Machine-learning estimates, not calculations

[surrogate HSE06] zinc-blende GaAs, Li_i interstitial beside Si at a Ga site (remark: shallow levels aren't counted): transition level for +2/0 relative to the VBM = 1.22 eV
[ML-estimated HSE06] 4H-SiC, nearest-neighbour pair of Al substituting for C and Ge occupying one C site: binding energy associated with Al_C(+1) + Ge_C(0) → Al_C–Ge_C(+1) = 0.57 eV
[surrogate HSE06] zincite (ZnO), complex of carbon on the oxygen site and a sodium interstitial (remark: shallow levels aren't counted): ε(+1/0) above the valence band maximum = 1.45 eV
[ML-HSE06] CuAu-I ordered InGaAs2, Ga vacancy beside a Mg_In substitution, an ordered alloy (remark: shallow levels aren't counted): thermodynamic charge transition level (-2/-3) from the valence band = 0.61 eV
[ML-HSE06] wurtzite GaN [P63mc], nearest-neighbor pair of a N interstitial and a Be interstitial: binding energy (positive if they attract) (Fermi level at the valence band's top) = -1.2 eV
[ML-HSE06] bulk 2H-WSe2, Sr occupying one W site next to an extra F atom between lattice sites (remark: shallow levels aren't counted): position of the +1/0 level above the VBM = 0 eV
[estimated HSE06] α-quartz SiO2, first-neighbour pair formed by interstitial Na and the Si monovacancy: E_B (neutral) = 5.52 eV
[ML-estimated HSE06] β-Si3N4 [P63/m], Nb on Si's site next to a vacancy of N: binding energy of the neutral pair = 3.52 eV
[surrogate HSE06] hexagonal GeO2, complex of the Zr_Ge substitutional defect and a single Al atom replacing Ge at nearest-neighbour separation (remark: shallow levels aren't counted): energy of the 0/-1 transition below the conduction band bottom = 3.74 eV
[ML-estimated HSE06] monoclinic ZrO2, interstitially diffusing Ti carrying total charge 0: migration barrier = 2.55 eV
[surrogate r2SCAN] silicon, substitutional Fe on the Si sublattice diffusing with a Si vacancy carrying total charge -2: migration barrier = 1.51 eV
[ML-predicted HSE06] bulk 2H-MoS2, B on Mo's site next to P on S's site: binding energy (positive if they attract) (Fermi level at mid-gap) = 0.3 eV
[ML-predicted r2SCAN] WS2 [P63/mmc], Hf(i)(+4), bulk 2H: migration barrier = 1.37 eV
[ML-estimated HSE] β-Ga2O3 [C2/m], S on O's site next to interstitial vanadium (V, which isn't a vacancy): binding energy Eb for S_O (q = 0) + vanadiumᵢ (q = +2) → (S_O-vanadiumᵢ) (q = +2) (positive = bound) = -0.06 eV
[ML-predicted r2SCAN] ZrSiO4 [I41/amd], +3 state of Ga in interstitial configuration, zircon-type: energy barrier for diffusion (excluding formation) = 0.3 eV
[ML-estimated HSE06] Ge [Fd-3m], migration of interstitial selenium, diamond-cubic, charge +1: rate-limiting migration barrier = 1.1 eV